Surrogate-model predictions

Q: What does surrogate r²SCAN+rVV10 give for I41/a CaZnF4(101) on P63mc CdS(11-20)?
A: The W_sep is 0.6 J m-2.

Q: What does surrogate r²SCAN+rVV10 give for fcc Al(111) on top of cubic Ca3SnO(110) (remark: this method failed a lab check: work of separation)?
A: The W_sep is 1.07 J m-2.

Task: estimate the surrogate r²SCAN+rVV10 result for hexagonal WN(10-10) on top of cubic NbC(100).
Answer: W_sep 1.06 J m-2

Q: What does surrogate r²SCAN+rVV10 give for Fd-3m YIr2(111) on Fm-3m HfO2(111) (remark: this method failed a lab check: work of separation)?
A: The W_sep is 1.89 J m-2.